Estimates from a network trained on simulations for materials that may not exist.

According to ML-DFT-r2SCAN, the (0001) facet of niobium gold tin carbide Nb4AuSnC2 [P-6m2, hexagonal] has a work function Φ of 4.7 eV.
At the ML-DFT-r2SCAN level, the (103) facet of Ti-Zn-Al compound Ti2Zn5Al [I4/mmm, tetragonal] shows a work function Φ of 4.2 eV.
According to ML-DFT-r2SCAN, the (101) facet of PtSn9Ga3Mg3Ba [C2/m, monoclinic] has a work function Φ of 4.0 eV.
According to ML-DFT-r2SCAN, the (331) facet of Lu3Ta4V9Ge8Pd12 [Cmmm, orthorhombic] has a work function Φ of 4.1 eV.
According to ML-DFT-r2SCAN, the (001) facet of Zr-Co-Cu compound ZrCo2Cu [P4/mmm, tetragonal] has a work function Φ of 4.3 eV.
According to ML-DFT-r2SCAN, the (001) surface of TaNiPt6 [Fmmm] has a work function Φ of 5.2 eV.
According to ML-DFT-PBEsol, the (011) facet of Dy-Re-Fe compound DyRe2Fe10 [Immm, orthorhombic] has a work function Φ of 4.0 eV.
According to ML-DFT-r2SCAN, the (21-30) facet of strontium nickel boride SrNi4B [P6/mmm, hexagonal] has a work function Φ of 3.3 eV.
According to ML-DFT-r2SCAN, the (130) surface of Ir2RuB [Cmcm] has a work function Φ of 5.3 eV.
At the ML-DFT-r2SCAN level, the (102) facet of Co2Ag2NiSi3B6 [I-42m, tetragonal] shows a work function Φ of 4.9 eV.
At the ML-DFT-r2SCAN level, the (302) facet of indium boride In2B [P2_1/c, monoclinic] shows a work function Φ of 4.0 eV.
At the ML-DFT-r2SCAN level, the (001) surface of FeCoSi2 [P21/m] shows a work function Φ of 4.6 eV.